InAs (space group F-43m), indium monovacancy (VIn), at the allowed chemical potentials that minimize its formation energy | ML-r2SCAN with HSE06 band edges (remark: further charges may be stable) | midgap formation energy 2.26 eV
CsHfF₅ (space group Cmce), fluorine monovacancy (VF), at the allowed chemical potentials that minimize its formation energy | ML-r2SCAN with HSE06 band edges (remark: further charges may be stable) | midgap formation energy -1.75 eV
Lu₇ScTa₈O₃₂ (space group C2), scandium monovacancy (VSc), at the allowed chemical potentials that minimize its formation energy | ML-r2SCAN with HSE06 band edges (remark: further charges may be stable) | midgap formation energy 1.71 eV
Ca₂V₂O₇ (space group C2/m), substitutional fluorine on the oxygen site (F_O), at the allowed chemical potentials that minimize its formation energy | ML-r2SCAN with HSE06 band edges (remark: further charges may be stable) | midgap formation energy 0.12 eV
BaMgAsF (space group P4/nmm), substitutional oxygen on the fluorine site (OF), at the allowed chemical potentials that minimize its formation energy | ML-r2SCAN with HSE06 band edges (remark: further charges may be stable) | midgap formation energy 1.17 eV
MgCN2 (space group I-4m2), interstitial Mg | an ML model of the study of a defect (r2SCAN, against HSE06's band edges) (remark: further charges may be stable) | defect formation energy for a midgap Fermi level, minimized over the allowed atomic chemical potentials 3.14 eV
CsFePO₄·6H₂O (space group Imm2), oxygen monovacancy (VO), at the allowed chemical potentials that minimize its formation energy | ML-r2SCAN with HSE06 band edges (remark: further charges may be stable) | midgap formation energy 1.57 eV
Cu₃HgTeI₃ (space group R3m), hydrogen interstitial defect (Hᵢ) | an ML model of the study of a defect (r2SCAN, against HSE06's band edges) (remark: further charges may be stable) | defect formation energy for a midgap Fermi level, minimized over the allowed atomic chemical potentials 1.61 eV
ordered Rb₀.₅Li₀.₅O (space group Cmme), substitutional aluminum on the lithium site (AlLi), at the allowed chemical potentials that minimize its formation energy | ML-r2SCAN with HSE06 band edges (remark: further charges may be stable) | midgap formation energy 2.93 eV
BaMoO₄ (space group I4₁/a), oxygen self-interstitial (Oᵢ), at the allowed chemical potentials that minimize its formation energy | ML-r2SCAN with HSE06 band edges (remark: further charges may be stable) | midgap formation energy 2.27 eV
BeZnSn₂As₄ (space group I-4), zinc antisite on the tin site (ZnSn), at the allowed chemical potentials that minimize its formation energy | ML-r2SCAN+rVV10 with HSE06 band edges (remark: further charges may be stable) | midgap formation energy 0.31 eV
PtP2O6 (space group Pmna), F on O's site, in the growth that favours it most | ML-r2SCAN with HSE06 band edges (remark: further charges may be stable) | midgap formation energy 1.94 eV